delafossite PtCoO2(01-12)/orthorhombic Sr2Sn(101) was studied in ML-r2SCAN+rVV10 with HSE06 band edges (remark: this method failed a lab check), where its electron barrier equals 0.41 eV.